| formula | symmetry | case | functional | remark | result |
|---|---|---|---|---|---|
| I4/mcm RbN3(100) on Pm-3m SrTiO3(100), fit 2 | - | - | ML-r²SCAN+rVV10 | this method failed a lab check | interfacial work of separation 0.78 J m-2 |
| ZnAl2O4 | Fd-3m | (100) surface, from the bulk band edges | ML-r²SCAN | - | ionisation energy 6.63 eV |
| Sr<sub>10</sub>Ga<sub>11</sub>BSb<sub>2</sub> | P4/nmm | - | ML-r²SCAN | - | bulk modulus 38.3 GPa |
| amorphous In<sub>0.52</sub>Sn<sub>0.25</sub>Al<sub>0.23</sub>O<sub>1.625</sub> | - | - | ML-r²SCAN with HSE06's shift | a learned potential made the glass; this method failed a lab check | estimated Tauc gap 2.51 eV |
| V<sub>2</sub>CrO<sub>4</sub> | Fd-3m | Vac<sub>O</sub><sup>0</sup> center, O-rich conditions | ML-r²SCAN | - | defect formation energy 5.54 eV |
| In<sub>3</sub>SbTe<sub>3</sub> | Cm | Te<sub>Sb</sub> center | ML-HSE06 | further charges may be stable | charge-state transition level (1+/0) referenced to the VBM 0.71 eV |
| Rh2MoO6 | C2/c | (110) surface, from the bulk band edges | ML-r²SCAN+U | - | ionisation energy 6.39 eV |
| Fm-3m Co2FeAl(110) on F-43m BP(110) | - | - | ML-r²SCAN+rVV10 with HSE06 band edges | this method failed a lab check | Schottky barrier Φ<sub>n</sub> 1.18 eV |
| Y<sub>3</sub>RhPt<sub>2</sub>Sn<sub>3</sub> | P-6m2 | - | ML-r²SCAN | - | estimated VBM–CBM gap 0.00 eV |
| Cd2BrCl3 | R-3m | interstitial Cl | ML-r²SCAN+rVV10 with HSE06 band edges | further charges may be stable | charge-state transition level (0/1−) referenced to the VBM 2.17 eV |
| YRu2B2 | Fddd | (101) surface | an ML model of the study of adsorption in HSE06+D4 (starting from r²SCAN's structures) | - | energy change on hydrogen adsorption using the HSE06 hybrid functional with Grimme's D4 dispersion -1.12 eV |
| amorphous Sc<sub>0.6</sub>Mg<sub>0.4</sub>O<sub>1.3</sub>/single-layer tungsten diselenide insulator-semiconductor interface | - | - | ML-r²SCAN with hybrid band edges | a learned potential made the glass; this method failed a lab check | conduction-band offset ΔE<sub>c</sub> (Sc<sub>0.6</sub>Mg<sub>0.4</sub>O<sub>1.3</sub> relative to WSe<sub>2</sub>) 2.42 eV |
| platinum containing dissolved hydrogen at 500 kelvin | - | - | ML-r²SCAN | - | free energy change per solute atom on segregation from the bulk to grain boundaries -0.15 eV |
| F in Al at 400 K | - | - | ML-r²SCAN | - | free energy change per solute atom on segregation from the bulk to grain boundaries -0.79 eV |
| NiMo6Se8 | P-1 | - | ML-r²SCAN | - | estimated VBM–CBM gap 0.00 eV |
| Sr<sub>3</sub>Cu<sub>2</sub>O<sub>4</sub> | C2/m | - | ML-r²SCAN | - | estimated VBM–CBM gap 1.97 eV |
| ScWO<sub>4</sub> | P-1 | - | ML-r²SCAN | - | effective mass (holes) 6.2 m₀ |
| amorphous LaSiAlO<sub>x</sub>N<sub>y</sub> (La:Si:Al = 63:29:8, O:N = 77:23) | - | - | ML-r²SCAN | a learned potential made the glass | energy of formation -2.95 eV/atom |
| Zr<sub>9</sub>InB<sub>2</sub>TeSe<sub>2</sub> | I4mm | - | ML-r²SCAN | - | modulus of rigidity 65 GPa |
| Fd-3m NdMg2(100) on Im-3m W(100) | - | - | ML-r²SCAN+rVV10 | this method failed a lab check | interfacial work of separation 3.26 J m-2 |
| zirconium silicate (100) with a platinum(111) overlayer | - | - | ML-r²SCAN+rVV10 with HSE06 band edges | - | Schottky barrier Φ<sub>n</sub> 2.81 eV |
| Ba<sub>3</sub>Sc<sub>3</sub>Zn<sub>3</sub>Co<sub>4</sub>Sn<sub>3</sub> | P-62m | - | ML-r²SCAN | - | modulus of rigidity 21.4 GPa |
| amorphous HfScAlO<sub>x</sub>N<sub>y</sub> (Hf:Sc:Al = 41:31:28, O:N = 72:28) | - | - | ML-r²SCAN | a learned potential made the glass | static relative permittivity 18.8 |
| amorphous Si47Ta28La15Al10 oxide | - | - | ML-HSE06 | a learned potential made the glass | estimated bandgap energy with band tails included 5.24 eV |